Machine-learning estimates, not calculations

formula & functional & remark & result \\
\hline
film of BeTe(110) on ZnCr2O4(110) & estimated r2SCAN+rVV10 & - & work of separation (WoS) 1.7 J m-2 \\
Pm-3m NiAl(110) on P6222 TaGe2(10-11) & estimated r2SCAN+rVV10 & - & work of separation (WoS) 2.6 J m-2 \\
film of monoclinic MoO2(010) on BaNb4O6(001) & estimated r2SCAN+rVV10 & - & work of separation (WoS) 1.5 J m-2 \\
Pm-3m ScPd3(111) on P63/mmc AlTi4N3(0001) & estimated r2SCAN+rVV10 & - & work of separation (WoS) 4.4 J m-2 \\
film of Gd2O3(110) on Ga2AsP(112) [zincblende (110)] & estimated r2SCAN+rVV10 & - & work of separation (WoS) 1.3 J m-2 \\
Pnnm PtGe2(110) on R-3m Sr3P2O8(01-12) & estimated r2SCAN+rVV10 & this method failed a lab check: work of separation & work of separation (WoS) 0.6 J m-2 \\
film of Sn(101) on TbNiSb(110) & estimated r2SCAN+rVV10 & this method failed a lab check: work of separation & work of separation (WoS) 1.5 J m-2 \\
film of LaMg3(110) on LiCl(100) & estimated r2SCAN+rVV10 & this method failed a lab check: work of separation & work of separation (WoS) 0.3 J m-2 \\
film of PbTe(100) on KH(100) & estimated r2SCAN+rVV10 & - & work of separation (WoS) 0.3 J m-2 \\
film of Bi2S3(100) on InGaSb2(100) [zincblende (110)] & estimated r2SCAN+rVV10 & - & work of separation (WoS) 0.3 J m-2 \\
film of PaAs(100) on Y3Ge5(001) & estimated r2SCAN+rVV10 & - & work of separation (WoS) 1.6 J m-2 \\
film of MgPdF6(01-12) on MgTiO3(01-12) & estimated r2SCAN+rVV10 & - & work of separation (WoS) 0.9 J m-2 \\
film of BaNb2O6(010) on GeF2(100) & estimated r2SCAN+rVV10 & - & work of separation (WoS) 0.7 J m-2 \\
film of IrO2(110) on AlSb(100) & estimated r2SCAN+rVV10 & this method failed a lab check: work of separation & work of separation (WoS) 2.9 J m-2 \\
film of LaSe(100) on ScPd3(100) & estimated r2SCAN+rVV10 & - & work of separation (WoS) 2.5 J m-2 \\
P63/mmc Ru(0001) on Fm-3m Ir(111) & estimated r2SCAN+rVV10 & - & work of separation (WoS) 6.3 J m-2 \\
R-3m LiPb(11-20) on Fm-3m Al(111) & estimated r2SCAN+rVV10 & - & work of separation (WoS) 1.1 J m-2 \\
film of ThSe(100) on Zr2Si(101) & estimated r2SCAN+rVV10 & - & work of separation (WoS) 2.1 J m-2 \\
film of YGe(001) on TiAl3(001) & estimated r2SCAN+rVV10 & - & work of separation (WoS) 2.3 J m-2 \\
Os(0001)/Co-ended CoSi(111) (FeSi structure) interface & estimated r2SCAN+rVV10 & this method has passed no lab check, and failed one on pairs that react & interfacial cleavage energy 4.1 J m-2 \\
film of PaIr3(111) on PbF2(111) & estimated r2SCAN+rVV10 & this method failed a lab check: work of separation & work of separation (WoS) 1.5 J m-2 \\
film of Pd7Se4(010) on LuIr2(100) & estimated r2SCAN+rVV10 & - & work of separation (WoS) 3.2 J m-2 \\
F-43m SiGe(110) on C2/m Sb2AsS2(20-1) & estimated r2SCAN+rVV10 & - & work of separation (WoS) 0.8 J m-2 \\
Pnnm FeP2(101) on F-43m CuBr(100) & estimated r2SCAN+rVV10 & - & work of separation (WoS) 0.9 J m-2 \\
film of AuSn(10-11) on LuPd(100) & estimated r2SCAN+rVV10 & - & work of separation (WoS) 3.1 J m-2 \\
film of Bi2MgO6(101) on Mg2PN3(100) & estimated r2SCAN+rVV10 & - & work of separation (WoS) 2.4 J m-2 \\
Fd-3m Bi2Ru2O7(111) on Fm-3m NiSi2(111) & estimated r2SCAN+rVV10 & - & work of separation (WoS) 3.2 J m-2 \\
film of ErMg(110) on Rb2TeCl6(100) & estimated r2SCAN+rVV10 & this method failed a lab check: work of separation & work of separation (WoS) 1.1 J m-2 \\
film of In(001) on NbSe3(001) & estimated r2SCAN+rVV10 & - & work of separation (WoS) 0.6 J m-2 \\
Rh(111)/TiC(110) (rock salt structure) interface & estimated r2SCAN+rVV10 & this method has passed no lab check, and failed one on pairs that react & interfacial cleavage energy 5.1 J m-2 \\
film of ZnGeAs2(100) on monoclinic Al2O3(100) & estimated r2SCAN+rVV10 & - & work of separation (WoS) 0.3 J m-2 \\
Sc(0001)/HfO2(001) (baddeleyite structure) interface & estimated r2SCAN+rVV10 & this method failed a lab check: a work of adhesion's change between two substrates & interfacial cleavage energy 2.5 J m-2 \\